| Crystal | Symmetry | Theory | Total (electronic + ionic) dielectric constant |
|---|---|---|---|
| monoclinic WCu2S7 | P21, No. 4 | ML-r2SCAN and HSE06 | 6.05 |
| monoclinic TiBi2O5 | C2/c, No. 15 | ML-r²SCAN | 34.8 |
| monoclinic WMoTi2Mg4O12 | Cm, No. 8 | ML-r2SCAN+U+rVV10, with HSE06's ε∞ | 23.4 |
| rhombohedral CsFe3Se2O14H6 | R-3m, No. 166 | ML-r2SCAN+U and HSE06 | 8.6 |
| rhombohedral potassium antimony hexafluoride | R-3, No. 148 | ML-r²SCAN | 4.87 |
| monoclinic Zr4Ba4O11 | Pm, No. 6 | ML-r²SCAN | 44.0 |
| cubic yttrium oxide fluoride | F-43m, No. 216 | ML-r²SCAN | 11.9 |
| monoclinic PbCrNbBaO6 | Cm, No. 8 | ML-r2SCAN+U and HSE06 | 52.1 |
| Rb2HfSi3O9 | P63/m | ML-r²SCAN | 7.6 |
| triclinic Sn4NbTaO12 | P1, No. 1 | ML-r²SCAN | 23.5 |
| cubic Lu2CaO4 | Fd-3m, No. 227 | ML-r²SCAN | 12.7 |
| orthorhombic InErO3 | Pnma, No. 62 | ML-r²SCAN | 28.8 |
| rhombohedral RaLi4P2 | R-3m, No. 166 | ML-r²SCAN | 17.0 |
| BaAl2SiS6 | P1 | ML-r²SCAN | 11.6 |
| hexagonal HgZn2MgSe4 | P-6m2, No. 187 | ML-r2SCAN and r2SCAN+rVV10 | 11.2 |
| triclinic VTl4PaKF14 | P-1, No. 2 | ML-r²SCAN | 13.4 |
| tetragonal CuCoInSr3O7 | P-42m, No. 111 | ML-r2SCAN+U and HSE06 | 15.3 |
| ZnVO3 | Cmcm | ML-r2SCAN+U, with HSE06's ε∞ | 7.2 |
| orthorhombic RuY3O7 | Amm2, No. 38 | ML-r2SCAN and HSE06 | 26.0 |
| tetragonal CoBaSi4O10 | P4/ncc, No. 130 | ML-r2SCAN+U and HSE06 | 6.33 |
| monoclinic FeAsP | P21/c, No. 14 | ML-HSEsol | 28.1 |
| CoOF | P42/mmc | ML-r²SCAN | 15.2 |
| monoclinic GaSc3Zr3O12 | C2/m, No. 12 | ML-r²SCAN | 23.7 |
| Cs3LiSiAgAs3 | Cc | ML-r2SCANh | 10.8 |